Estimates for ideal, clean interfaces

At the ML-r2SCAN+rVV10 level, a Co2MnSi(111)/Ni3B(010) stack shows a separation work of 4.7 J/m^2.

At the ML-r2SCAN+rVV10 level, an IrF3(10-11)/HfO2(001) (Pbca) stack shows a separation work of 1.5 J/m^2.

At the ML-r2SCAN+rVV10 level, a CaIr2P2(0001)/SrIn2O4(100) stack shows a separation work of 2.3 J/m^2.

At the ML-r2SCAN+rVV10 level, a NiB(010)/BaS3(100) stack (remark: this method failed a lab check: work of separation) shows a separation work of 1 J/m^2.